Surrogate-model predictions

Q: What does estimated HSE06 give for the first-neighbour pair formed by substitutional Ti on the Si site and a single N interstitial in silicon?
A: The binding energy (positive if they attract) (Ti_Si(0) + N_i(0) → Ti_Si–N_i(0)) is 0.7 eV.

Task: estimate the estimated HSE06 result for Ge on Si's site next to Te on Si's site in 4H-SiC.
Answer: binding energy (positive if they attract) (between neutral defects) -0.05 eV

Task: estimate the surrogate HSE06 result for the V_Hf defect next to the N interstitial in monoclinic HfO2.
Answer: neutral complex dissociation energy 4.99 eV

Task: estimate the ML-HSE06 result for the Be_C-O_i pair in diamond.
Answer: energy lowering upon pairing, Be_C(-2) + O_i(0) → Be_C–O_i(-2) 0.71 eV

Q: What does ML-HSE06 give for the Zn-on-Al substitution next to a single Sn atom replacing Al in wurtzite AlN (P63mc)?
A: The complex binding energy, Sn_Al(+1) + Zn_Al(-1) → Sn_Al–Zn_Al(0) is 0.59 eV.

Q: What does ML-HSE06 give for the nearest-neighbour pair of a single Sc atom replacing Si and B on the Si sublattice in zinc-blende SiGe (an ordered alloy)?
A: The charge-conserving binding energy for B_Si(-1) + Sc_Si(-1) → B_Si–Sc_Si(-2) is -0.18 eV.

Task: estimate the ML-estimated HSE06 result for a complex of Ca on the Sn site and a C interstitial in rutile SnO2.
Answer: binding energy when E_F lies at the valence band's top 2.18 eV

Task: estimate the ML-predicted HSE06 result for Si substituting for Hf and O occupying one Zr site side by side in HfZrO4 (Pc) (an ordered alloy).
Answer: neutral complex dissociation energy 0.97 eV

Task: estimate the ML-estimated HSE06 result for B on In's site next to a vacancy of In in InGaZnO4 (P2/m) (an ordered alloy).
Answer: defect-pair binding energy for B_In(0) + v_In(0) → B_In–v_In(0) 0.74 eV

Q: What does ML-predicted HSE06 give for a complex of Be in place of one Ga atom and interstitial H in zinc-blende GaAs (F-43m)?
A: The binding energy of the pair in charge state -2 is -0.12 eV.

Task: estimate the ML-estimated HSE06 result for substitutional Be on the Ga site immediately neighbouring Ta occupying one Ga site in beta-Ga2O3 (C2/m).
Answer: binding energy at E_F = the host's own trapped hole's level -0.08 eV

Q: What does ML-HSE06 give for In on Al's site next to Mo on Al's site in θ-Al2O3?
A: The binding energy (positive if they attract) (between neutral defects) is 0.03 eV.

Task: estimate the ML-estimated HSE06 result for La on Zr's site next to interstitial vanadium (V, which isn't a vacancy) in monoclinic ZrO2 (P21/c).
Answer: pairing energy for La_{Zr}⁻¹ + vanadium_{i}⁺³ -> (La_{Zr}–vanadium_{i})⁺² (energy released on pairing) 0.86 eV

Task: estimate the ML-HSE06 result for a single F interstitial immediately neighbouring substitutional Li on the Si site in α-quartz SiO2.
Answer: binding energy (positive if they attract) (Li_Si(-1) + F_i(-1) → Li_Si–F_i(-2)) 0.83 eV

Q: What does ML-estimated HSE06 give for B on Ca's site next to Cu on Ca's site in CaF2 (Fm-3m)?
A: The binding energy of the +3 complex is 0.15 eV.

Q: What does estimated HSE06 give for a nearest-neighbor pair of a N_B substitution and substitutional indium on the boron sublattice in h-BN (P63/mmc)?
A: The binding energy (positive if they attract) (In_B(+1) + N_B(+1) → In_B–N_B(+2)) is 1.17 eV.